Surrogate-model predictions

With estimated HSE06, we obtain for an extra, interstitial N atom beside Ca at an Al site in wurtzite AlN an energy lowering upon pairing, Ca_Al(0) + N_i(+2) → Ca_Al–N_i(+2) of 1.77 eV.